Estimated by a model fitted to DFT

At the ML-hybrid DFT (HSE06) level, the P–vacancy complex (P_O–V_Hf) in ferroelectric orthorhombic hafnium dioxide shows a binding energy (P_O^{•••••} + V_Hf′′ ⇌ (P_O–V_Hf)^{•••}, > 0 is attractive) of 7.61 eV. At the ML-estimated hybrid DFT (HSE06) level, P on Si's site next to interstitial vanadium (V, which isn't a vacancy) in diamond cubic Si (Fd-3m) shows a binding energy (neutral pair from neutral constituents, > 0 is attractive) of 0.51 eV. At the ML-hybrid DFT (HSE06) level, interstitial Nb (Nb_i) diffusion in θ-aluminium oxide (+5 charge state) shows a migration barrier of 2.13 eV.